| compound | space group | theory | predicted E_g [eV] |
|---|---|---|---|
| Cs2Na12Ca2Cl17 | P-6 | ML-HSE06 | 0.51 |
| BaYZrAlO6 | P-1 | ML-DD-r2SCANH with spin-orbit coupling | 6.80 |
| K2B2S7 | C2/c | ML-HSE06 | 3.64 |
| CaPt3O7 | R-3 | ML-HSE06 | 3.33 |
| TiSn7O8(MoO4)8 | P-1 | ML-G0W0 with spin-orbit coupling | 4.96 |
| LiNpH2O4 | P-1 | ML-HSE06 | 3.34 |
| RbCdYTe3 | P-4m2 | ML-HSE06 | 2.10 |
| Ca2NiF6 | Cmce | ML-HSE06 | 6.21 |